According to ML-DFT (r2SCAN), a-ZrO2 with a crystalline MoZrC2 metal gate (remark: a learned potential made the glass) has a work of adhesion Wad for rigid separation of 1.95 J/m².